Estimates, from a fitted model

For each compound: ML-estimated band gap [eV]; ML-estimated Debye temperature [kelvins]; ML-estimated volume per atom [Å³]; ML-estimated thermal expansion coefficient [10⁻⁶/K]; ML-estimated incompressibility [GPa]
La2MgTi3O10: 3.41, 524, 11.93, 11, 150
CdS0.17Te0.83: 1.44, 162, 31.8, 5.1, 45
EuPS2.97Se0.03: 2.40, 241, 23.4, 14, 38
I3N7 (Im-3m): 2.49, 139, 25.0, 36, 9
Bi0.05Sb1.95Te3 (No. 166): 0.23, 164, 31.9, 16, 36
Al3C3Nd: 0.95, 659, 12.89, 7.5, 160
Dy4TiTe0.1Se3.9O4: 0.23, 273, 19.05, 13, 80
ZnKSmS3: 3.15, 247, 25.0, 18, 35
SrTe0.65S0.35: 3.58, 235, 33.3, 15, 43
Nb1.8Cu2Sb0.2O7: 2.46, 417, 12.12, 7.4, 100
TaCu3Se0.19S3.81 (No. 215): 2.76, 258, 20.1, 11, 46
MgZnSi2P4: 2.17, 456, 19.82, 4.8, 90
TePt2I2 (No. 166): 1.07, 142, 29.0, 19, 35
Cu1.64Ag0.41Cr0.98Sn0.99Se4: 0.82, 203, 22.2, 11, 55
Zn0.99Ni0.01Se: 2.68, 275, 22.7, 7.7, 63
Lu0.8Yb0.2VO4 (No. 141): 3.70, 408, 12.96, 4.0, 150
DyScWO6: 3.82, 434, 12.24, 6.4, 160
Rb3Bi1.63Sb0.37Br9 (No. 164): 2.45, 129, 37.3, 34, 14
MgSb2Se (No. 204): 0.86, 225, 27.0, 14, 40
Ho0.85Y0.15MnO3: 1.36, 463, 11.63, 9, 170
Eu3SbO0.75S2.25: 0.99, 217, 25.6, 15, 48
NaPrO3: 3.44, 357, 14.30, 17, 75
Li2ZrS3: 2.57, 364, 17.88, 20, 46
SrAg2GeSe4: 1.38, 176, 25.3, 15, 41